Estimated by a model fitted to DFT

We ran ML-r²SCAN+rVV10 on NaCl(100) (Fm3̄m) on LaCuOSe(101) (P4/nmm) and found that its work of separation is 0.48 J/m².
We ran ML-r²SCAN+rVV10 on GaSe(0001) (P6̄m2) on InOF(100) (Fddd) and found that its work of separation is 0.38 J/m².
When Ir₂Si(001) (Pnma) on VNi₃(112) (I4/mmm) is calculated with ML-r²SCAN+rVV10, the work of separation is 4.35 J/m².
We ran ML-r²SCAN+rVV10 on YB₄(100) (P4/mbm) on Ta(111) (Im3̄m) and found that its work of separation is 3.34 J/m².
We ran ML-r²SCAN+rVV10 on Pca21 ZrO2(100) on Fm-3m PrN(100) and found that its work of separation is 1.74 J/m².
When Nb(100) (Im3̄m) on Sn(110) (I4₁/amd) is calculated with ML-r²SCAN+rVV10, the work of separation is 3.02 J/m².
When PdGa(110) (P2₁3) on TiAl(101) (P4/mmm) is calculated with ML-r²SCAN+rVV10, the work of separation is 3.3 J/m².
We ran ML-r²SCAN+rVV10 on Mo₅Ge₃(110) (I4/mcm) on Mo₃Te₄(101̄1) (R3̄) and found that its work of separation is 1.92 J/m².
We ran ML-r²SCAN+rVV10 on Os(101̄1) (P6₃/mmc) on PdSi(101) (Pnma) and found that its work of separation is 4.29 J/m².
When Li(100) (Im3̄m) on Ti₂N(111) (P4₂/mnm) is calculated with ML-r²SCAN+rVV10, the work of separation is 1.66 J/m².
When YZn(100) (Pm3̄m) on Y₄C₅(110) (Pbam) is calculated with ML-r²SCAN+rVV10, the work of separation is 2.29 J/m².
When Fm-3m LuS(100) on Fd-3m YRh2(100) is calculated with ML-r²SCAN+rVV10, the work of separation is 2.55 J/m².
We ran ML-r²SCAN+rVV10 on ThNi₂(0001) (P6/mmm) on Ag₃AsS₃(112̄0) (R3c) (remark: this method failed a lab check: work of separation) and found that its work of separation is 2.39 J/m².
When Al(001) on HfSiO4(100) (zircon structure) is calculated with ML-r²SCAN+rVV10 (remark: this method failed a lab check: a work of adhesion's change between two substrates), the work of separation is 0.85 J/m².
When P63/mmc VP(10-10) on Fm-3m HoTe(100) is calculated with ML-r²SCAN+rVV10, the work of separation is 1.39 J/m².
We ran ML-r²SCAN+rVV10 on In₂O₃(100) (Ia3̄) on ScAlCO(011̄2) (R3̄m) and found that its work of separation is 1.75 J/m².
When Ir₃Si(101) (I4/mcm) on LaAlO₃(101̄1) (R3̄c) is calculated with ML-r²SCAN+rVV10 (remark: this method failed a lab check: work of separation), the work of separation is 1.39 J/m².
When Mg(101̄1) (P6₃/mmc) on Pt(110) (Fm3̄m) is calculated with ML-r²SCAN+rVV10, the work of separation is 4.35 J/m².
We ran ML-r²SCAN+rVV10 on Pm-3n V3Sn(100) on P-3m1 PtTe2(0001) and found that its work of separation is 1.95 J/m².
When Fm-3m MgS(100) on Pm-3m SrMnO3(100) is calculated with ML-r²SCAN+rVV10, the work of separation is 1.88 J/m².
We ran ML-r²SCAN+rVV10 on C2/m ZnV2O6(001) on P4/n SrBr2(100) and found that its work of separation is 0.97 J/m².
When MnAl(001) (P4/mmm) on Mo₂B(211) (I4/mcm) is calculated with ML-r²SCAN+rVV10, the work of separation is 4.34 J/m².
We ran ML-r²SCAN+rVV10 on Pr(0001) (P6₃/mmc) on Ta(110) (Im3̄m) and found that its work of separation is 2.88 J/m².
When I4/mmm In(001) on P63/mcm Hf5Si3(0001) is calculated with ML-r²SCAN+rVV10, the work of separation is 2.55 J/m².